Surrogate-model predictions

PdAs2 (111) (Pa-3) on Cr2AlC (0001) (P63/mmc); estimated r²SCAN+rVV10; ideal work of separation (W_sep) 3.62 J/m²